All results below come from a machine-learned surrogate that estimates what the named method would give; none is a calculation or measurement. Some random noise has been added.

If ML-HSE06 is used for one Ta atom in an interstitial position and Pd on a host lattice site side by side in silicon, the resulting neutral-pair binding energy (positive when the pair is more stable than its separate neutral parts) is 1.97 eV.
Result for the complex formed when one O atom in an interstitial position joins a dopant-vacancy complex of composition P2V in silicon, ML-HSE06 level, sequential binding energy (energy with which the preformed neutral cluster holds one further neutral interstitial): 2.3 eV.
Next is interstitial Ni trapped by a vacant site bordered by two Al in substitutional positions in silicon, where ML-HSE06 puts the attachment energy (one extra neutral interstitial joining a neutral cluster, positive if bound) at 2.4 eV.
For Cu at an interstitial site bound to the dopant-decorated vacancy NV in germanium, the capture energy (drop in energy on adding one neutral interstitial to the neutral cluster) at the ML-HSE06 level of theory is 2.8 eV.
ML-HSE06 puts the binding energy (cost of moving the two defects far apart, all species neutral) for vanadium occupying one Si site and the W interstitial on neighbouring sites in SiGe at 1.90 eV.
This section concerns Co occupying one Ge site and a single Hf interstitial side by side in SiGe, ordered as zinc blende (the real alloy is random), whose binding energy (drop in energy from two distant neutral defects to one neutral pair) in ML-HSE06 is about 2.2 eV.
With ML-HSE06, the overall cluster binding energy (all species neutral, positive when more stable than the fully separated parts) for the N3V cluster in silicon is about 7.31 eV.
Estimated sequential binding energy (energy with which the preformed neutral cluster holds one further neutral interstitial) for silicon containing an extra W atom between lattice sites attached to the Be4V complex (ML-HSE06): 2.83 eV.
We consider Ge (Fd-3m) containing the Zn_i defect attached to a complex of one vacancy and three Si on adjoining lattice sites, for which the ML-HSE06 trap binding energy (last interstitial only, all species neutral, positive if trapped) is 4.9 eV.
Based on ML-HSE06, the binding energy (energy released when two neutral defects form a neutral pair) for the Cl_i defect adjacent to a substitutional Se atom in germanium is estimated at 1.9 eV.
We consider the complex formed when the Cu_i defect joins a complex of one vacancy and three Al on adjoining lattice sites in germanium, for which the ML-HSE06 trap binding energy (last interstitial only, all species neutral, positive if trapped) is 2.4 eV.
